Learned estimates of DFT results (not first-principles results)

[ML-r2SCAN+rVV10 with HSE06 band edges] monolayer GeS on Ag(111) (remark: this method failed a lab check): electron barrier = 0.90 eV
[ML-r2SCAN+rVV10 with HSE06 band edges] 1L PdSe2 on a PtTe2 electrode (remark: this method failed a lab check): electron barrier = 0.77 eV
[ML-r2SCAN+rVV10 with HSE06 band edges] 1L h-BN on a Ta2Se electrode (remark: this method failed a lab check): electron barrier = 2.65 eV
[ML-r2SCAN+rVV10 with HSE06 band edges] 1L ZrSe2 on a Tl(10-10) electrode (remark: this method failed a lab check): electron barrier = 0.21 eV
[ML-r2SCAN+rVV10 with HSE06 band edges] 1L ZrSe2 on a PtTe electrode (remark: this method failed a lab check): electron barrier = 0.24 eV
[ML-r2SCAN+rVV10 with HSE06 band edges] monolayer GaSe on VN(100) (remark: this method failed a lab check): electron barrier = 0.54 eV
[ML-r2SCAN+rVV10 with HSE06 band edges] 1L TiS3 on an AuAl2(111) electrode (remark: this method failed a lab check): electron barrier = 0.13 eV
[ML-r2SCAN+rVV10 with HSE06 band edges] monolayer GaTe on VN(100) (remark: this method failed a lab check): electron barrier = 0.41 eV
[ML-r2SCAN+rVV10 with HSE06 band edges] 1L MoS2 on a TiN(100) electrode (remark: this method failed a lab check): electron barrier = 0.13 eV
[ML-r2SCAN+rVV10 with HSE06 band edges] 1L BiOI on a 1T-TaS2 electrode (remark: this method failed a lab check): electron barrier = 0.45 eV
[ML-r2SCAN+rVV10 with HSE06 band edges] 1L MoSe2 on a ZrN(100) electrode (remark: this method failed a lab check): electron barrier = 0.33 eV
[ML-r2SCAN+rVV10 with HSE06 band edges] monolayer MoSSe (Se side down) on As(01-12) (remark: this method failed a lab check): electron barrier = 0.83 eV
[ML-r2SCAN+rVV10 with HSE06 band edges] 1L ZrSe2 on a TaSe2 electrode (remark: this method failed a lab check): electron barrier = 0.64 eV
[ML-r2SCAN+rVV10 with HSE06 band edges] 1L HfS2 on a Pt3Sn(111) electrode (remark: this method failed a lab check): electron barrier = 0.44 eV
[ML-r2SCAN+rVV10 with HSE06 band edges] 1L MoSe2 on a Mo(110) electrode (remark: this method failed a lab check): electron barrier = 0.76 eV
[ML-r2SCAN+rVV10 with HSE06 band edges] 1L α-In2Se3 (tetrahedral In down) on an Ir(100) electrode (remark: this method failed a lab check): electron barrier = 0.12 eV
[ML-r2SCAN+rVV10 with HSE06 band edges] 1L PdSe2 on a Re(0001) electrode (remark: this method failed a lab check): electron barrier = 1.14 eV
[ML-r2SCAN+rVV10 with HSE06 band edges] monolayer GeSe on CuZn(110) (remark: this method failed a lab check): electron barrier = 0.97 eV
[ML-r2SCAN+rVV10 with HSE06 band edges] monolayer MoSSe (S side down) on RhTe2 (remark: this method failed a lab check): electron barrier = 0.59 eV
[ML-r2SCAN+rVV10 with HSE06 band edges] monolayer phosphorene on TiSe2 (remark: this method failed a lab check): electron barrier = 1.27 eV
[ML-r2SCAN+rVV10 with HSE06 band edges] 1L α-In2Se3 (tetrahedral In down) on a Pd(110) electrode (remark: this method failed a lab check): electron barrier = 0.51 eV
[ML-r2SCAN+rVV10 with HSE06 band edges] 1L MoSe2 on an Ag(111) electrode (remark: this method failed a lab check): electron barrier = 0.46 eV
[ML-r2SCAN+rVV10 with HSE06 band edges] 1L SnSe2 on a NiAl(110) electrode (remark: this method failed a lab check): electron barrier = 0.36 eV
[ML-r2SCAN+rVV10 with HSE06 band edges] monolayer ZrSe3 on 1T-TaS2 (remark: this method failed a lab check): electron barrier = 0.64 eV